Estimated by a model fitted to DFT

Within estimated r²SCAN+rVV10, the Cu(100) (Fm-3m)/TiRu(100) (Pm-3m) interface is found to have a W$_{sep}$ of 3.46 J/m².
Within estimated r²SCAN+rVV10, the ScAl$_3$(100) (Pm-3m)/Tb(10-10) (P6$_3$/mmc) interface is found to have a W$_{sep}$ of 2.6 J/m².
Within estimated r²SCAN+rVV10, the KTbS$_2$(10-14) (R-3m)/RbSmS$_2$(10-14) (R-3m) interface is found to have a W$_{sep}$ of 0.96 J/m².
Within estimated r²SCAN+rVV10, Pna21 BeSiN2(010) on P42/mnm TiO2(110) is found to have a W$_{sep}$ of 1.08 J/m².
Within estimated r²SCAN+rVV10, the ScB$_2$(0001) (P6/mmm)/Al$_2$O$_3$(0001) (R-3c) interface (remark: this method failed a lab check: work of separation) is found to have a W$_{sep}$ of 1.96 J/m².
the Ru(10-11) (P6$_3$/mmc)/Fe$_3$Al$_2$Si$_4$(010) (Cmcm) interface was studied in estimated r²SCAN+rVV10, where its W$_{sep}$ equals 4.6 J/m².
Within estimated r²SCAN+rVV10, the InSb(100) (F-43m)/Ba$_2$PCl(10-14) (R-3m) interface is found to have a W$_{sep}$ of 0.78 J/m².
Within estimated r²SCAN+rVV10, NiAl(110) on a LaGaO$_3$(100) (orthorhombic perovskite structure) substrate (remark: this method failed a lab check: a work of adhesion's change between two substrates) is found to have a W$_{sep}$ of 1.54 J/m².
Within estimated r²SCAN+rVV10, the V(100) (Im-3m)/Ag$_2$BaS$_2$(10-11) (P-3m1) interface (remark: this method failed a lab check: work of separation) is found to have a W$_{sep}$ of 2.15 J/m².
Within estimated r²SCAN+rVV10, Fm-3m Co2FeAl(100) on Pnma BaH2(100) (remark: this method failed a lab check: work of separation) is found to have a W$_{sep}$ of 1.79 J/m².
the NbAu$_2$(11-20) (P6/mmm)/Ca$_3$Ti$_2$O$_7$(100) (Cmc2$_1$) interface was studied in estimated r²SCAN+rVV10 (remark: this method failed a lab check: work of separation), where its W$_{sep}$ equals 1.54 J/m².
the ZrRu(100) (Pm-3m)/Na$_4$OI$_2$(001) (I4/mmm) interface was studied in estimated r²SCAN+rVV10 (remark: this method failed a lab check: work of separation), where its W$_{sep}$ equals 0.99 J/m².